Output of a DFT surrogate for materials that may not exist:

1. CsCl-type SmRh(100) deposited on monoclinic HfZrO4(001) [ferroelectric hafnia (100)]: ML-r2SCAN+rVV10 (remark: this method failed a lab check) separation work 2.2 J/m^2
2. tetragonal LuPO4(100) deposited on tetragonal CuGaSe2(110): ML-r2SCAN+rVV10 (remark: this method failed a lab check) separation work 0.6 J/m^2
3. Cmcm CaPtO3(001) on R3m InGaZnO4(11-20): ML-r2SCAN+rVV10 (remark: this method failed a lab check) separation work 1.5 J/m^2
4. I-42d ZnSnAs2(110) on Fd-3m Sn(110): ML-r2SCAN+rVV10 (remark: this method failed a lab check) separation work 1.4 J/m^2
5. cubic TmAu(111) deposited on cubic PbS(100), lattice match 2: ML-r2SCAN+rVV10 (remark: this method failed a lab check) separation work 1.9 J/m^2
6. X1-La2SiO5(100) deposited on zircon-type ZrSiO4(100): ML-r2SCAN+rVV10 (remark: this method failed a lab check) separation work 1.2 J/m^2
7. rhombohedral InSe(0001) deposited on half-Heusler YPtSb(110): ML-r2SCAN+rVV10 (remark: this method failed a lab check) separation work 0.6 J/m^2
8. cubic SrN2O6(100) deposited on orthorhombic Pd3Te2(021): ML-r2SCAN+rVV10 (remark: this method failed a lab check) separation work 0.3 J/m^2
9. Fd-3m Pd13Te3(111) on Fm-3m Cu(100), fit 3: ML-r2SCAN+rVV10 (remark: this method failed a lab check) separation work 3.1 J/m^2
10. TiSi2(001) (Fddd) deposited on rhombohedral GaBO3(10-11): ML-r2SCAN+rVV10 (remark: this method failed a lab check) separation work 1.4 J/m^2
11. MoSi2-type OsAl2(001) deposited on tetragonal BaTiO3(110): ML-r2SCAN+rVV10 (remark: this method failed a lab check) separation work 1.9 J/m^2
12. rhombohedral NaInS2(10-14) deposited on tetragonal CdZnTe2(001) [zincblende (100)]: ML-r2SCAN+rVV10 (remark: this method failed a lab check) separation work 0.5 J/m^2
13. cubic PbS(100) deposited on orthorhombic Si2N2O(010): ML-r2SCAN+rVV10 (remark: this method failed a lab check) separation work 1.2 J/m^2
14. bcc Cs(110) deposited on cubic AlP(100): ML-r2SCAN+rVV10 (remark: this method failed a lab check) separation work 0.9 J/m^2
15. hexagonal GaS(0001) deposited on fcc Pd(111): ML-r2SCAN+rVV10 (remark: this method failed a lab check) separation work 1.2 J/m^2
16. tetragonal NbP(103) deposited on cubic ZrN(100): ML-r2SCAN+rVV10 (remark: this method failed a lab check) separation work 2.1 J/m^2
17. half-Heusler LiZnP(110) deposited on monoclinic MgWO4(110): ML-r2SCAN+rVV10 (remark: this method failed a lab check) separation work 0.7 J/m^2
18. rock-salt KI(100) deposited on tetragonal Hf2Ge(211): ML-r2SCAN+rVV10 (remark: this method failed a lab check) separation work 0.6 J/m^2
19. Im-3m Fe(110) on Im-3m Ta(110): ML-r2SCAN+rVV10 (remark: this method failed a lab check) separation work 5.3 J/m^2
20. hexagonal NbSe2(0001) deposited on orthorhombic ScGe(001): ML-r2SCAN+rVV10 (remark: this method failed a lab check) separation work 1.3 J/m^2
21. hexagonal YB2(11-20) deposited on cubic CdS(110): ML-r2SCAN+rVV10 (remark: this method failed a lab check) separation work 1.7 J/m^2
22. paraelectric BaAl2O4(0001) deposited on cubic CdTe(110), lattice match 2: ML-r2SCAN+rVV10 (remark: this method failed a lab check) separation work 0.6 J/m^2
23. tetragonal BaCu2O2(001) deposited on tetragonal ZrO2(100): ML-r2SCAN+rVV10 (remark: this method failed a lab check) separation work 1.7 J/m^2
24. R-3m LiPb(11-20) on Fm-3m BaS(100): ML-r2SCAN+rVV10 (remark: this method failed a lab check) separation work 0.5 J/m^2